Fe6In7AlO21 (Pm, monoclinic)
functional: ML-r2SCAN+U
shear modulus μ: 70 GPa

Ba4PdGa3 (Pmm2)
functional: ML-r²SCAN
shear modulus μ: 9.0 GPa

PtBiCl4 (C2/m, monoclinic)
functional: ML-r²SCAN
shear modulus μ: 5.1 GPa

V6Co7AuN2O32 (P4/mmm, tetragonal)
functional: ML-r2SCAN+U+rVV10
shear modulus μ: 45.3 GPa

TiV8W3 (P3m1, trigonal)
functional: ML-GGA-PBEsol
shear modulus μ: 81 GPa

IrPd3P4 (P-3m1)
functional: ML-r²SCAN
shear modulus μ: 46.6 GPa

Mg6CoO8 (Fm-3m, cubic)
functional: ML-r²SCAN
shear modulus μ: 112 GPa

Ca2Pd4Ge3 (I-4m2, tetragonal)
functional: ML-r²SCAN
shear modulus μ: 27.0 GPa

Ba2Pt5B4 (C2/m, monoclinic)
functional: ML-r2SCAN+rVV10
shear modulus μ: 42.8 GPa

Mg3Zn2CuO6 (P4/mmm, tetragonal)
functional: ML-r2SCAN+U
shear modulus μ: 95 GPa

ZrScMn17AlCo5 (Cmme, orthorhombic)
functional: ML-r²SCAN
shear modulus μ: 71 GPa

Hf3TiV8 (Cm)
functional: ML-r²SCAN
shear modulus μ: 18.9 GPa

Ca2LuNbO6 (C2/m)
functional: ML-r²SCAN
shear modulus μ: 81 GPa

SmHfSn (I4/mmm, tetragonal)
functional: ML-r²SCAN
shear modulus μ: 40.4 GPa

CsSr2Ce2Mg2Sb3O16 (Pbcn, orthorhombic)
functional: ML-r²SCAN
shear modulus μ: 62 GPa

Sc2ZnZrAs4 (C2/m, monoclinic)
functional: ML-r²SCAN
shear modulus μ: 50 GPa

Nd2Zn2Ga5Si4Ir (P4_2/nnm, tetragonal)
functional: ML-r²SCAN
shear modulus μ: 42.1 GPa

VFeCuNi7Pd (P2_1/m, monoclinic)
functional: ML-r²SCAN
shear modulus μ: 88 GPa

Tm2S3 (Fddd, orthorhombic)
functional: ML-r²SCAN
shear modulus μ: 36.2 GPa

Y4Zr6Ag5Pt10 (P4/mbm)
functional: ML-GGA-PBEsol
shear modulus μ: 46.5 GPa

Y3Mg2Sc3SiO13 (P3_1, trigonal)
functional: ML-r²SCAN
shear modulus μ: 77 GPa

BaMnN (Cmcm, orthorhombic)
functional: ML-GGA-PBEsol
shear modulus μ: 20.5 GPa

Cd2C (Fd-3m, cubic)
functional: ML-r2SCAN+rVV10
shear modulus μ: 32.1 GPa

MgCu2F6 (R-3, rhombohedral)
functional: ML-r2SCAN+U
shear modulus μ: 24.8 GPa

ScHfPd2 (P4/mmm, tetragonal)
functional: ML-r²SCAN
shear modulus μ: 33.9 GPa

SrCa2SnSe4 (P2/m)
functional: ML-r2SCAN+rVV10
shear modulus μ: 31.8 GPa

Cd4AlPTe4 (P2_1, monoclinic)
functional: ML-r2SCAN+rVV10
shear modulus μ: 17.2 GPa

NiMg2Al6 (P-62m)
functional: ML-r²SCAN
shear modulus μ: 37.8 GPa

Mg7U2Mn7Bi7O47 (P212121)
functional: ML-r²SCAN
shear modulus μ: 55 GPa

Hf9Ti7SbSN17 (P2_1/m, monoclinic)
functional: ML-r²SCAN
shear modulus μ: 107 GPa

TiTaCrRu (P4mm, tetragonal)
functional: ML-r²SCAN
shear modulus μ: 96 GPa

CaMg7Si4Sn4P16 (C2/c, monoclinic)
functional: ML-r²SCAN
shear modulus μ: 30.7 GPa